Calculated results with some random noise added

| formula | case | functional | remark | CBM-referenced depth of ε(-4/-5) [eV] |
|---|---|---|---|---|
| polar orthorhombic HfO2 | Ta_Hf-Y_Hf pair | approximate HSE06 | some electrons of Ta_Hf–Y_Hf(-4) may be the host's own; some electrons of Ta_Hf–Y_Hf(-5) may be the host's own; Ta_Hf–Y_Hf(-5) may not be converged | 0.42 |